Q: What does ML-r²SCAN give for RuCuSn4 (I4/mcm)?
A: The magnetisation μ_0M is 0.026 T.